{"compound": "Ba₃In₂P₄", "space_group": "Pnnm", "method": "ML-r2SCAN and r2SCAN+rVV10", "static dielectric constant κ": 18}
{"compound": "Ca₂DyTaO₆", "space_group": "P2₁/c", "method": "ML-r2SCANh", "static dielectric constant κ": 31}